Machine-learning estimates, not calculations

formula, method, remark, result
ScB2 (11-20)/ScRh3 (100) interface, estimated r²SCAN+rVV10, -, work per unit area to separate the interface into two free surfaces 4.78 J/m²
Fd-3m ScNi2(111) on C2/m As2Te3(100), estimated r²SCAN+rVV10, this method failed a lab check: work of separation, work per unit area to separate the interface into two free surfaces 2.71 J/m²
bcc W (110)/RbSmSe2 (10-11) interface, estimated r²SCAN+rVV10, this method failed a lab check: work of separation, work per unit area to separate the interface into two free surfaces 1.16 J/m²
Ba(110) on Mo2C(111) (ζ-Fe2N structure), estimated r²SCAN+rVV10, "this method has passed no lab check, and failed one on pairs that react", reversible work per unit area to separate the interface into two free surfaces 1.93 J/m²
Cm InGa3N4(010) [wurtzite (11-20)] on R-3 CaPtF6(01-12), estimated r²SCAN+rVV10, -, work per unit area to separate the interface into two free surfaces 0.95 J/m²
LaInO3 (001)/InGaO3 (0001) interface, estimated r²SCAN+rVV10, -, work per unit area to separate the interface into two free surfaces 2.16 J/m²
V3B4 (001)/NdCd (100) interface, estimated r²SCAN+rVV10, -, work per unit area to separate the interface into two free surfaces 3.1 J/m²
FeNi (100)/AlNbO4 (001) interface, estimated r²SCAN+rVV10, this method failed a lab check: work of separation, work per unit area to separate the interface into two free surfaces 0.97 J/m²
PdGa (110)/Ca3AsN (100) interface, estimated r²SCAN+rVV10, this method failed a lab check: work of separation, work per unit area to separate the interface into two free surfaces 2.29 J/m²
YPO4 (110)/ZnF2 (100) interface, estimated r²SCAN+rVV10, -, work per unit area to separate the interface into two free surfaces 1.91 J/m²
P-3m1 Ag2F(01-11) on I41/amd BaCu2O2(101), estimated r²SCAN+rVV10, this method failed a lab check: work of separation, work per unit area to separate the interface into two free surfaces 0.93 J/m²
Fd-3m Ti2C(110) on P63/mmc NbSe2(0001), estimated r²SCAN+rVV10, -, work per unit area to separate the interface into two free surfaces 2.68 J/m²
CuTe (001)/ThTe (110) interface, estimated r²SCAN+rVV10, -, work per unit area to separate the interface into two free surfaces 1.11 J/m²
MoC (10-10)/BaPdS2 (010) interface, estimated r²SCAN+rVV10, this method failed a lab check: work of separation, work per unit area to separate the interface into two free surfaces 1.01 J/m²
Mo2N (100)/tetragonal BaTiO3 (210) interface, estimated r²SCAN+rVV10, this method failed a lab check: work of separation, work per unit area to separate the interface into two free surfaces 1.97 J/m²
Al (100)/monoclinic MoO2 (010) interface, estimated r²SCAN+rVV10, -, work per unit area to separate the interface into two free surfaces 2.46 J/m²
NbTe2 (10-1)/Ag (110) interface, estimated r²SCAN+rVV10, -, work per unit area to separate the interface into two free surfaces 0.77 J/m²
Pt3Si (10-1)/Hf3AlN (010) interface, estimated r²SCAN+rVV10, -, work per unit area to separate the interface into two free surfaces 5.62 J/m²
Ir3Si4 (100)/tetragonal YSi2 (001) interface, estimated r²SCAN+rVV10, -, work per unit area to separate the interface into two free surfaces 2.57 J/m²
Pm-3m SrHg(100) on Fddd TiSi2(001), estimated r²SCAN+rVV10, -, work per unit area to separate the interface into two free surfaces 1.61 J/m²
wurtzite CuI (10-10)/Y2Ti2O7 (100) interface, estimated r²SCAN+rVV10, -, work per unit area to separate the interface into two free surfaces 0.56 J/m²
Sb (01-15)/ScPd3 (100) interface, estimated r²SCAN+rVV10, -, work per unit area to separate the interface into two free surfaces 2.28 J/m²
TaAs (001)/NiMnSb (111) interface, estimated r²SCAN+rVV10, -, work per unit area to separate the interface into two free surfaces 3.09 J/m²
Bi (0001)/Ti3InN (111) interface, estimated r²SCAN+rVV10, -, work per unit area to separate the interface into two free surfaces 1.22 J/m²
TiRu (111)/ZrSi2 (001) interface, estimated r²SCAN+rVV10, -, work per unit area to separate the interface into two free surfaces 4.08 J/m²
P4/mmm MnGa(001) on Pmmn Ag3Sn(001), estimated r²SCAN+rVV10, -, work per unit area to separate the interface into two free surfaces 2.45 J/m²
NdCd (110)/ZrGe (001) interface, estimated r²SCAN+rVV10, -, work per unit area to separate the interface into two free surfaces 2.05 J/m²
P21/m TaS3(10-1) on I41md NbAs(001), estimated r²SCAN+rVV10, -, work per unit area to separate the interface into two free surfaces 2.17 J/m²
Mg (0001)/PrScO3 (001) interface, estimated r²SCAN+rVV10, this method failed a lab check: work of separation, work per unit area to separate the interface into two free surfaces 1 J/m²
P-3m1 Ag2F(01-11) on Pnma Pt3Ge2(001), estimated r²SCAN+rVV10, -, work per unit area to separate the interface into two free surfaces 1.63 J/m²
YAg (100)/HfC (100) interface, estimated r²SCAN+rVV10, -, work per unit area to separate the interface into two free surfaces 2.45 J/m²
VH2 (111)/ε-GaSe (0001) interface, estimated r²SCAN+rVV10, this method failed a lab check: work of separation, work per unit area to separate the interface into two free surfaces 0.24 J/m²